Surrogate-model predictions:

With ML-PBEsol + spin-orbit coupling, we obtain for PdGa (Pm-3m) an electron-phonon resistivity at 300 K of 14.1 micro-ohm cm. With ML-DFT (PBEsol), we obtain for BiMgTeO6 (Pc) an electron-phonon resistivity at 300 K of 42.8 micro-ohm cm.